Machine-learning estimates, not calculations

According to ML-estimated HSE06, the lithium-silicon pair ($\mathrm{Li_{i}}$–$\mathrm{Si_{O}}$) in o-HfO$_{2}$ [Pca2$_{1}$, orthorhombic] has a binding energy (positive if they attract) (Si_O(-2) + Li_i(-1) → Si_O–Li_i(-3)) of 0.56 eV.

According to ML-estimated HSE06, the copper-sulfur pair ($\mathrm{Cu_{i}}$–$\mathrm{S_{Si}}$) in Si has a binding energy (positive if they attract) (S_Si(0) + Cu_i(+1) → S_Si–Cu_i(+1)) of 0.94 eV.

According to surrogate HSE06, Al on Si's site next to Ge on Si's site in 3C-SiC [F-43m] has a binding energy (positive if they attract) (Al_Si(0) + Ge_Si(0) → Al_Si–Ge_Si(0)) of -0.05 eV.